Predictions of a model fitted to DFT for known or invented materials

Task: estimate the ML-r2SCAN+U result for orthorhombic Ni3V2Ca3O12 (Amm2, No. 38).
Answer: estimated energy gap 0.23 eV